ML-r2SCAN predicts that Pb2Zn2OF6 (Fd-3m) has a CBM effective mass of 0.70 m_0.

ML-HSE06 predicts that tetragonal Zn3TePdRuO3 (No. 84) has an estimated band gap Eg of 0.27 eV.

ML-r2SCAN predicts that Sr4TiMn2CrN8 (C2/c) has a total (electronic + ionic) dielectric constant of 22.0.

ML-HSE06 gives hexagonal Ba2Be3Cr6PtS13 (No. 187) an estimated band gap Eg of 0.99 eV.